Values estimated by a neural network for materials that may not exist (not first-principles results).

Zr<sub>2</sub>TcAl(1 1 0) slab (Cmcm) by ML-r2SCAN → E<sub>ads</sub> of CH<sub>3</sub> (r2SCAN) -0.10 eV
Sc<sub>4</sub>MgP<sub>4</sub>S (I4/mmm) by ML-r²SCAN+rVV10 (remark: without LO-TO splitting) → maximum zone-center phonon frequency (no LO-TO splitting) 385 cm^-1
Ta2Ti6Ir4SeO (P2/m) by ML-r2SCAN → estimated bandgap energy 0.00 eV
Be2SnGeAs4 (P3) by ML-r2SCAN → ε<sub>inf</sub> 11.6